Compound & Space group & Theory & Bulk modulus K [GPa] \\
\hline
Sr2Ti2Al2Co2GeSe3 & No. 1 & ML-DFT-r2SCAN & 70 \\
Ca2RhH6 & No. 225 & ML-DFT-r2SCAN & 58 \\
InAsO3 & No. 62 & ML-DFT-r2SCAN & 135 \\
Fe3Bi3MoPt & No. 12 & ML-DFT-r2SCAN & 62 \\
Hf2ZrTi12C15 & C2/m & ML-DFT-r2SCAN & 252 \\
MoSiSe4 & P-3m1 & ML-DFT-r2SCAN & 31.0 \\
ScZr2Ir3 & P-3m1 & ML-DFT-r2SCAN & 188 \\
BaIn5O8 & No. 55 & ML-DFT-r2SCAN & 135 \\